Estimated by a model fitted to DFT

According to ML-predicted r2SCAN+rVV10, R-3m PtCoO2(01-12) on Pm-3m LaZn(111) has a work per unit area to separate the interface into two free surfaces of 2.87 J m-2.
According to ML-predicted r2SCAN+rVV10, a Ta₂N (10-10)/Sn₂S₃ (001) junction (remark: this method failed a lab check: work of separation) has a work per unit area to separate the interface into two free surfaces of 2.55 J m-2.
According to ML-predicted r2SCAN+rVV10, a Nb₂C (100)/Ag₃AsS₄ (010) junction (remark: this method failed a lab check: work of separation) has a work per unit area to separate the interface into two free surfaces of 3.01 J m-2.
At the ML-predicted r2SCAN+rVV10 level, a LuPd (111)/Li₂S (110) junction (remark: this method failed a lab check: work of separation) shows a work per unit area to separate the interface into two free surfaces of 1.23 J m-2.
At the ML-predicted r2SCAN+rVV10 level, TiAl(101) on B-ended NbB2(0001) (aluminium diboride structure) (remark: this method has passed no lab check, and failed one on pairs that react) shows a reversible work per unit area to separate the interface into two free surfaces of 4.46 J m-2.
According to ML-predicted r2SCAN+rVV10, Ir (111)/wurtzite-structured AlN (11−20) (remark: this method failed its lab check) has a reversible work per unit area to separate the interface into two free surfaces of 2.4 J m-2.
According to ML-predicted r2SCAN+rVV10, a GaAs (100)/AgLaOS (102) junction has a work per unit area to separate the interface into two free surfaces of 1 J m-2.
According to ML-predicted r2SCAN+rVV10, an YbHg (110)/NbSe₂ (0001) junction has a work per unit area to separate the interface into two free surfaces of 1.96 J m-2.
At the ML-predicted r2SCAN+rVV10 level, Na (110)/β-NaFeO2-structured LiGaO₂ (010) (remark: this method failed a lab check: a work of adhesion's change between two substrates) shows a reversible work per unit area to separate the interface into two free surfaces of 0.93 J m-2.
At the ML-predicted r2SCAN+rVV10 level, a Nb₃Ge (111)/hexagonal MoTe₂ (0001) junction (remark: this method failed a lab check: work of separation) shows a work per unit area to separate the interface into two free surfaces of 1.35 J m-2.
According to ML-predicted r2SCAN+rVV10, an ErMg (110)/AlN (10-10) junction (remark: this method failed a lab check: work of separation) has a work per unit area to separate the interface into two free surfaces of 2.38 J m-2.
According to ML-predicted r2SCAN+rVV10, a Ti (10-10)/YCu₅ (11-21) junction has a work per unit area to separate the interface into two free surfaces of 3.68 J m-2.
At the ML-predicted r2SCAN+rVV10 level, P213 CoSi(111) on P-3m1 Hf2N2S(0001) (remark: this method failed a lab check: work of separation) shows a work per unit area to separate the interface into two free surfaces of 2.98 J m-2.
At the ML-predicted r2SCAN+rVV10 level, a HfMo₂ (111)/Ge (111) junction (remark: this method failed a lab check: work of separation) shows a work per unit area to separate the interface into two free surfaces of 3.35 J m-2.
At the ML-predicted r2SCAN+rVV10 level, a Tl₂PtCl₆ (111)/K₂PdCl₆ (111) junction shows a work per unit area to separate the interface into two free surfaces of 0.33 J m-2.
According to ML-predicted r2SCAN+rVV10, a SnS₂ (0001)/BaHBr (001) junction has a work per unit area to separate the interface into two free surfaces of 0.28 J m-2.
At the ML-predicted r2SCAN+rVV10 level, P4132 Nb3Al2C(110) on Pm-3m Ni3Si(100) shows a work per unit area to separate the interface into two free surfaces of 4.64 J m-2.
According to ML-predicted r2SCAN+rVV10, a Ti₅Si₃ (10-11)/MgTe (11-20) junction (remark: this method failed a lab check: work of separation) has a work per unit area to separate the interface into two free surfaces of 1.39 J m-2.
According to ML-predicted r2SCAN+rVV10, a LiZn (111)/MgSiN₂ (010) junction (remark: this method failed a lab check: work of separation) has a work per unit area to separate the interface into two free surfaces of 1.34 J m-2.
At the ML-predicted r2SCAN+rVV10 level, a VH₂ (110)/SrAgP (10-12) junction (remark: this method failed a lab check: work of separation) shows a work per unit area to separate the interface into two free surfaces of 1.61 J m-2.
According to ML-predicted r2SCAN+rVV10, I4/mmm Sr2TiO4(001) on P21/m Bi2In4S9(100) has a work per unit area to separate the interface into two free surfaces of 0.52 J m-2.
At the ML-predicted r2SCAN+rVV10 level, Sr (111)/baryte-structured BaSO₄ (100) (remark: this method failed a lab check: a work of adhesion's change between two substrates) shows a reversible work per unit area to separate the interface into two free surfaces of 0.98 J m-2.
According to ML-predicted r2SCAN+rVV10, a Cu (110)/Zr₂N₂S (0001) junction (remark: this method failed a lab check: work of separation) has a work per unit area to separate the interface into two free surfaces of 1.74 J m-2.
According to ML-predicted r2SCAN+rVV10, a RuAl (100)/AlTi₄N₃ (0001) junction has a work per unit area to separate the interface into two free surfaces of 6.07 J m-2.